Approximate values from a learned model for real and hypothetical materials

Crystal & Theory & Remark & Result \\
\hline
non-crystalline Ge$_{0.56}$Ti$_{0.27}$La$_{0.17}$O$_{1.915}$ & ML-HSE06 hybrid DFT & a learned potential made the glass & predicted E$_g$ including tail states 4.64 eV \\
non-crystalline As$_{25}$Ge$_8$Se$_{67}$ & ML-r2SCAN+D3 & a learned potential made the glass & predicted electronic band gap ignoring tail states 1.75 eV \\
non-crystalline AlSiYO$_x$N$_y$ (Al:Si:Y = 47:45:8, O:N = 67:33) & ML-r2SCAN meta-GGA & a learned potential made the glass & predicted E$_g$ including tail states 3.45 eV \\
amorphous Ga12As9Te79 & ML-HSE06 hybrid DFT & a learned potential made the glass & predicted electronic band gap ignoring tail states 1.22 eV \\